4H-SiC–a-Zr0.7Zn0.3O1.7 interface / ML-r²SCAN with hybrid band edges (remark: a learned potential made the glass; this method failed a lab check) / electron barrier 0.28 eV